Crystal & Method & Remark & Result \\
\hline
KNb0.5Sb0.5O3–CaHfO3 heterointerface, (001) orientation, at the in-plane lattice constant of PrScO3 & an ML model of a dielectric-dependent hybrid+SOC & this method failed a lab check & conduction band step from KNb0.5Sb0.5O3 to CaHfO3 2.35 eV \\
K0.5Ag0.5SbO3–CaTi0.75Ge0.25O3 heterointerface, (001) orientation, at the in-plane lattice constant of SrTiO3 & an ML model of a dielectric-dependent hybrid+SOC & this method failed a lab check & conduction band step from K0.5Ag0.5SbO3 to CaTi0.75Ge0.25O3 2.47 eV \\
β-(Al0.375Ga0.625)2O3–β-Al0.25In0.25Ga1.5O3 heterointerface, (010) orientation, at the in-plane lattice constant of β-In0.5Ga1.5O3 & an ML model of a dielectric-dependent hybrid+SOC & this method failed a lab check & conduction band step from β-Al0.75Ga1.25O3 to β-Al0.25In0.25Ga1.5O3 -0.64 eV \\
BaTiO3–Sr0.5Ca0.5Hf0.5Sn0.5O3 heterointerface, (001) orientation, at the in-plane lattice constant of KTa0.25Nb0.75O3 & an ML model of a dielectric-dependent hybrid+SOC & this method failed a lab check & conduction band step from BaTiO3 to Sr0.5Ca0.5Hf0.5Sn0.5O3 2.69 eV \\